formula	symmetry	theory	remark	degree of transport spin polarisation [%]
CaNi4O6	Cmcm	ML-r2SCAN+U	-	100
N1 Np2 O1 P1	P3m1	ML-DFT (r2SCAN)	-	100
As2 Mn1 Nb6	P-62m	ML-r2SCAN+rVV10	-	4
Ni1 Pt1 Sc2	Fm-3m	ML-DFT (r2SCAN)	-	14
La7 Ni2 Te2	Imm2	ML-DFT (r2SCAN)	-	7
C1 Cu14 Mn1	P4/mmm	ML-DFT (r2SCAN)	-	11
Ru4 Sc4 Te1	P4/nmm	ML-DFT (r2SCAN)	-	6
As6 Fe3 O24 Ti1	R3	ML-r2SCAN+U	-	-99
Ge4 Hf5 Mn6 Te5	P42/mcm	ML-DFT (r2SCAN)	-	-2
Ag1 Au1 Fe3 Ga3	P4/mmm	ML-DFT (r2SCAN)	-	56
C2 Cr4 Ge1 In1	P-6m2	ML-DFT (r2SCAN)	-	1
Ni1 Pd7	Fm-3m	ML-DFT (r2SCAN)	-	5
V7Rh5	Cmmm	ML-DFT (r2SCAN)	-	-2
SbNi14Cu	P4/mmm	ML-DFT (r2SCAN)	-	54
Sm4Ti7V4Ga	C2/m	ML-DFT (r2SCAN)	4f moments left out	1
Co3Ir2Pt3Au2	P-43m	ML-DFT (r2SCAN)	-	25
Co1 Ga2 Mn4 Ni1	P4/mmm	ML-DFT (r2SCAN)	-	63
Fe2 Mn1 N1 V1	P4/mmm	ML-DFT (r2SCAN)	-	-20
Mn2 Os6 Y3	P63/m	ML-DFT (r2SCAN)	-	0
C2 N2 Sc1 Ta4 V6	Cmc21	ML-DFT (r2SCAN)	-	-1
Y6ErMgFe2Hg	I4/mmm	ML-DFT (r2SCAN)	4f moments left out	24
Ru1 Sb2 Y6	P-62m	ML-DFT (r2SCAN)	-	22
Bi1 Co1 Cu26 O20 Pd1	R-3m	ML-r2SCAN+U	-	-21
W5MnIr6	Cmcm	ML-DFT (r2SCAN)	-	-6
Au3 Fe4 Mo1	P4/mmm	ML-DFT (r2SCAN)	-	32
Ni6Ir9Au5	I-4m2	ML-DFT (r2SCAN)	-	11
Bi2 Co9 Mn1	P4/mmm	ML-DFT (r2SCAN)	-	63
Gd2 Y5	P3121	ML-DFT (r2SCAN)	-	4
Ti5CoAs2	I4/mcm	ML-DFT (r2SCAN)	-	9
Au1 La5 Mn4	P4/mmm	ML-DFT (r2SCAN)	-	20
Co2 Ir5 Pd1	I4/mmm	ML-DFT (r2SCAN)	-	0
Au6 Mn1 Se14 Zr25	Imm2	ML-DFT (r2SCAN)	-	-2